Machine-learning estimates, not calculations

- Fm-3m Ag(100) on R-3m Sr2NI(10-14): ML-predicted r²SCAN+rVV10 (remark: this method failed a lab check: work of separation) interfacial work of separation 0.8 J m-2
- MAX-phase Zr2InN (0001) deposited on corundum-type Mg4Nb2O9 (0001): ML-predicted r²SCAN+rVV10 (remark: this method failed a lab check: work of separation) interfacial work of separation 0.8 J m-2